- CoSnS (space group P21/c), (100) surface: ML-r2SCAN+rVV10 E_surf 1.1 J/m2
- monoclinic NaVMoO6 (space group Cm, monoclinic): ML-DFT-HSE06 static dielectric constant ε_0 15
- orthorhombic BaTiO3(100)/Te(10-10): ML-r2SCAN+rVV10 with HSE06 band edges VBO (BaTiO3 − Te) -2.5 eV
- orthorhombic Nb5Ga2Sn (space group Fmmm, orthorhombic): ML-DFT-r2SCAN intraband plasma frequency 2.9 eV
- Ia-3 Pr2O3(110) on P4/nmm BiOCl(001): ML-r2SCAN+rVV10 with HSE06 band edges (remark: 4f levels left out) VBO (Pr2O3 − BiOCl) 2.3 eV
- triclinic Cs2Pb2Si2O7 (space group P1, triclinic): ML-DFT-r2SCAN (remark: without LO-TO splitting) maximum zone-center phonon frequency (no LO-TO splitting) 1009 1/cm
- P4/mmm CoPt(100) on R-3m B6P(10-11): ML-r2SCAN+rVV10 with HSE06 band edges (remark: this method failed a lab check) barrier height Φ_Bn 1.7 eV
- Zn0.875Cd0.125Se0.0625Te0.9375–MgS0.25Te0.75 heterointerface, pseudomorphic on GaSb(001): ML-HSE06 with spin–orbit coupling (remark: this method failed a lab check) CBO (MgS0.25Te0.75 − Zn0.875Cd0.125Se0.0625Te0.9375) 0.2 eV
- Na2MnCr2O6 (space group C2/m): ML-r2SCAN+U effective mass of holes 6 m0
- tetragonal Cu2InAlS4 (space group P4_2/m, tetragonal): ML-DFT-HSE06 estimated band-gap energy 2.5 eV
- rhombohedral Ac2Ho2Se (space group R-3m, rhombohedral): ML-r2SCAN+rVV10 enthalpy of formation -0.8 eV per atom
- Li3Ti2In2Ag3Te8 (space group P21): ML-r2SCAN+rVV10 CBM effective mass 2.5 m0